Values estimated by a neural network.

| Compound | Method | Remark | Gate electrode EWF [eV] |
|---|---|---|---|
| W₃Nb in contact with a-HfSiO₄ | ML-r²SCAN | a learned potential made the glass; this method failed a lab check | 4.1 |